Estimated by a model fitted to DFT

ML-r2SCAN+rVV10 predicts that HoNiSb (110) with a NbSe$_2$ (0001) overlayer (remark: this method failed a lab check: work of separation) has an interfacial work of separation of 1.4 J m-2.
ML-r2SCAN+rVV10 gives Pm-3m YPt3(100) on Pm-3m HfRu(111) an interfacial work of separation of 5.1 J m-2.
ML-r2SCAN+rVV10 gives C2/m Sc2Si2O7(110) on P-62m NaO(0001) an interfacial work of separation of 0.9 J m-2.
ML-r2SCAN+rVV10 predicts that HgF$_2$ (111) with a RbErO$_2$ (10$\bar{1}$4) overlayer has an interfacial work of separation of 1.3 J m-2.
ML-r2SCAN+rVV10 gives Sr$_2$Ge (100) with a LiTa$_3$O$_8$ (010) overlayer an interfacial work of separation of 1.5 J m-2.
ML-r2SCAN+rVV10 gives R-3m BaTiF6(10-10) on P41212 SiO2(001) an interfacial work of separation of 1.6 J m-2.
ML-r2SCAN+rVV10 gives KPrTe$_2$ (0001) with an AlB2-type YSi$_2$ (10$\bar{1}$0) overlayer (remark: this method failed a lab check: work of separation) an interfacial work of separation of 0.3 J m-2.
ML-r2SCAN+rVV10 predicts that W-terminated WC (0001) with a Sc (0001) overlayer (remark: this method has passed no lab check, and failed one on pairs that react) has an interfacial work of separation of 4.1 J m-2.
ML-r2SCAN+rVV10 predicts that ZrOS (100) with a LaSF (101) overlayer has an interfacial work of separation of 1.5 J m-2.
ML-r2SCAN+rVV10 predicts that Cu$_2$CdGeTe$_4$ (110) with a Pt (111) overlayer (remark: this method failed a lab check: work of separation) has an interfacial work of separation of 2 J m-2.
ML-r2SCAN+rVV10 gives I4/mmm VNi3(101) on P213 CoSi(110) an interfacial work of separation of 4.7 J m-2.
ML-r2SCAN+rVV10 predicts that R-3m GaGeTe(0001) on I41/amd ThCl4(101) has an interfacial work of separation of 0.2 J m-2.
ML-r2SCAN+rVV10 gives Ni$_2$Si (001) with a Ti$_3$Se$_4$ (10$\bar{1}$0) overlayer an interfacial work of separation of 2.2 J m-2.
ML-r2SCAN+rVV10 predicts that Cs$_2$ZrCl$_6$ (100) with an Au (100) overlayer (remark: this method failed a lab check: work of separation) has an interfacial work of separation of 0.2 J m-2.
ML-r2SCAN+rVV10 gives Y$_2$C$_3$ (100) with a Rh (100) overlayer an interfacial work of separation of 3.6 J m-2.
ML-r2SCAN+rVV10 predicts that Pm-3m ErMg(110) on F-43m CdSe(110) (remark: this method failed a lab check: work of separation) has an interfacial work of separation of 1.8 J m-2.